Output of a DFT surrogate for possibly hypothetical materials

Calculations on Ca3O(OH)4 [P-3m1] with ML-r2SCAN+rVV10 yield an electron band mass of 0.6 m0.
With ML-r2SCAN meta-GGA, we obtain for the amorphous SiO2/HfO2 interface modified by an oxide layer of 75 at.% Rb and 25 at.% Sc on a cation basis (remark: a learned potential made the glass; this method failed a lab check; the HfO2 is largely crystalline) a ΔVT of -1.67 V.
Calculations on HoTh4U4GaSe6 [P-3m1] with ML-r2SCAN+rVV10 yield a shear modulus of 39 GPa.
Calculations on Sc3SnTe [P4/nmm] with ML-r2SCAN meta-GGA yield a bulk modulus of 68 GPa.